Machine-learning estimates, not calculations

{"formula": "low quartz (SiO2)", "case": "Cu_i interstitial beside an extra, interstitial copper atom", "xc": "surrogate HSE06", "energy lowering upon pairing, Cu_i(-1) + Cu_i(-1) → Cu_i–Cu_i(-2) [eV]": 0.05}
{"formula": "c-BN", "case": "complex of Ta occupying one B site and a single Al atom replacing B at nearest-neighbour separation", "xc": "surrogate HSE06", "binding energy for Al_B(0) + Ta_B(+1) → Al_B–Ta_B(+1) [eV]": 0.19}